crystal & symmetry & functional & predicted band gap [eV] \\
\hline
Cl2F4NaPt & C2/m & ML-HSE06 & 0.25 \\
InNaPb2Te3 & R3m & ML-HSE06 & 0.79 \\
LiAlGe2As4 & I-42m & ML-HSE06+D3 & 0.33 \\
As5F12Ga3 & P63mc & ML-GW (G0W0 from HSE06) & 4.28 \\
CaGd2Te4 & C2/m & ML-HSE06 & 1.57 \\
H10S7Sn15Zn & I-4m2 & ML-HSE06 & 1.00 \\
C10H10Br4VN2 & C2/c & ML-HSE06 & 3.11 \\
BaO6PbPoZr & C2/c & ML-HSE06 & 3.00 \\